Compound & Space group & Case & Functional & Remark & Result \\
\hline
Cu2FeIrO4 & P-3m1 & Fe vacancy & an ML model of the study of a defect (r2SCAN, against HSE06's band edges) & further charges may be stable & defect formation energy (DFE) with EF at the center of the band gap, under defect-favoring growth conditions 1.57 eV \\
amorphous Al59B41 oxynitride with 32% N & - & - & ML-r2SCAN+rVV10 & a learned potential made the glass & formation energy -2.31 eV atom⁻¹ \\
AlN/In0.1875Al0.375Ga0.4375N interface, strained to Al0.0625Ga0.9375N (0001) & - & - & ML-HSE06+SOC & this method failed a lab check & ΔEv (AlN relative to In0.1875Al0.375Ga0.4375N) -0.50 eV \\
Eu2MgB2S6 & No. 12 & - & ML-r2SCAN & - & effective mass of holes 18.2 m_0 \\
ZnTmKTe3 & No. 63 & neutral vacancy on the Te sublattice, Te-rich growth conditions & ML-r2SCAN+rVV10 & - & E_f 2.77 eV \\
Al2NaO2N & No. 2 & - & ML-r2SCAN & - & modulus of rigidity 65 GPa \\
Cr2Os2Eu2N & No. 12 & - & ML-r2SCAN & - & modulus of rigidity 48.1 GPa \\
TiAl contact to Si(100), with W segregated at the interface & - & - & ML-r2SCAN with HSE06 band edges & this method failed a lab check & φBn 0.31 eV \\